Learned estimates of DFT results for known or invented materials (not first-principles results).

Calculations on largely disordered MoSr on amorphous HfSiO4 with ML-r2SCAN meta-GGA (remark: a learned potential made the glass) yield a unrelaxed work of separation of 2.82 J/m².
Calculations on the crystalline NiMoC2/a-SiO2 interface with ML-r2SCAN meta-GGA (remark: a learned potential made the glass) yield a unrelaxed work of separation of 0.53 J/m².
With ML-r2SCAN meta-GGA, we obtain for the crystalline Hf3NbN4/a-HfO2 interface, interfacial oxygen 4.5 nm⁻² (remark: a learned potential made the glass) a unrelaxed work of separation of 5.35 J/m².
With ML-r2SCAN meta-GGA, we obtain for the crystalline TaN/a-SiO2 interface (remark: a learned potential made the glass) a unrelaxed work of separation of 0.58 J/m².
With ML-r2SCAN meta-GGA, we obtain for the Be3Hf/a-SiO2 interface (remark: a learned potential made the glass) a unrelaxed work of separation of 2.60 J/m².
With ML-r2SCAN meta-GGA, we obtain for the Mg3Sc/a-Al2O3 interface (remark: a learned potential made the glass) a unrelaxed work of separation of 1.92 J/m².
With ML-r2SCAN meta-GGA, we obtain for the CrRh/a-HfO2 interface, interfacial oxygen 2 nm⁻² (remark: a learned potential made the glass) a unrelaxed work of separation of 2.66 J/m².
Calculations on the Ag3Al/a-ZrO2 interface with ML-r2SCAN meta-GGA (remark: a learned potential made the glass) yield a unrelaxed work of separation of 1.16 J/m².
Calculations on the largely disordered YZr/a-Al2O3 interface with ML-r2SCAN meta-GGA (remark: a learned potential made the glass) yield a unrelaxed work of separation of 4.39 J/m².
Calculations on the Au3Mo/a-HfO2 interface with ML-r2SCAN meta-GGA (remark: a learned potential made the glass) yield a unrelaxed work of separation of 0.90 J/m².
With ML-r2SCAN meta-GGA, we obtain for the Bi3Ru/a-Al2O3 interface (remark: a learned potential made the glass) a unrelaxed work of separation of 0.15 J/m².
With ML-r2SCAN meta-GGA, we obtain for Mn3Ti on amorphous Al2O3 (remark: a learned potential made the glass) a unrelaxed work of separation of 2.98 J/m².
Calculations on crystalline Hf3AlNb4 on amorphous HfO2 with ML-r2SCAN meta-GGA (remark: a learned potential made the glass) yield a unrelaxed work of separation of 3.43 J/m².
With ML-r2SCAN meta-GGA, we obtain for the Hf3Al/a-Al2O3 interface, interfacial oxygen 7 nm⁻² (remark: a learned potential made the glass) a unrelaxed work of separation of 2.52 J/m².
Calculations on Cd3Si on amorphous Al2O3 with ML-r2SCAN meta-GGA (remark: a learned potential made the glass) yield a unrelaxed work of separation of 0.73 J/m².
Calculations on crystalline Pt3HfN4 on amorphous HfO2 with 4.5 O/nm² between them with ML-r2SCAN meta-GGA (remark: a learned potential made the glass) yield a unrelaxed work of separation of 3.73 J/m².
Calculations on the CaNb/a-ZrO2 interface with ML-r2SCAN meta-GGA (remark: a learned potential made the glass) yield a unrelaxed work of separation of 3.26 J/m².
With ML-r2SCAN meta-GGA, we obtain for the Re3Ru/a-HfO2 interface (remark: a learned potential made the glass) a unrelaxed work of separation of 2.41 J/m².
Calculations on the Ni3Ti/a-Al2O3 interface, interfacial oxygen 7 nm⁻² with ML-r2SCAN meta-GGA (remark: a learned potential made the glass) yield a unrelaxed work of separation of 2.94 J/m².
With ML-r2SCAN meta-GGA, we obtain for the crystalline Al3TaN4/a-ZrO2 interface, interfacial oxygen 7 nm⁻² (remark: a learned potential made the glass) a unrelaxed work of separation of 5.24 J/m².
Calculations on the largely disordered HfSr/a-Al2O3 interface with ML-r2SCAN meta-GGA (remark: a learned potential made the glass) yield a unrelaxed work of separation of 3.56 J/m².
With ML-r2SCAN meta-GGA, we obtain for the crystalline Nb3ScC4/a-ZrO2 interface (remark: a learned potential made the glass) a unrelaxed work of separation of 2.13 J/m².
Calculations on the CoV/a-SiO2 interface with ML-r2SCAN meta-GGA (remark: a learned potential made the glass) yield a unrelaxed work of separation of 1.54 J/m².
Calculations on the Au3Zn/a-Al2O3 interface with ML-r2SCAN meta-GGA (remark: a learned potential made the glass) yield a unrelaxed work of separation of 0.81 J/m².
Calculations on the CrSr/a-HfO2 interface with ML-r2SCAN meta-GGA (remark: a learned potential made the glass) yield a unrelaxed work of separation of 2.62 J/m².
With ML-r2SCAN meta-GGA, we obtain for the Zn3Au/a-ZrO2 interface (remark: a learned potential made the glass) a unrelaxed work of separation of 0.93 J/m².
Calculations on the Cd3Ga/a-HfO2 interface with ML-r2SCAN meta-GGA (remark: a learned potential made the glass) yield a unrelaxed work of separation of 0.62 J/m².
Calculations on the N3Fe/a-HfO2 interface with ML-r2SCAN meta-GGA (remark: a learned potential made the glass) yield a unrelaxed work of separation of 1.72 J/m².
Calculations on the Nb3V/a-SiO2 interface with ML-r2SCAN meta-GGA (remark: a learned potential made the glass) yield a unrelaxed work of separation of 2.34 J/m².
Calculations on the crystalline HfTiC2/a-HfO2 interface, interfacial oxygen 2 nm⁻² with ML-r2SCAN meta-GGA (remark: a learned potential made the glass) yield a unrelaxed work of separation of 3.90 J/m².
With ML-r2SCAN meta-GGA, we obtain for the crystalline NbZr/a-ZrO2 interface (remark: a learned potential made the glass) a unrelaxed work of separation of 3.96 J/m².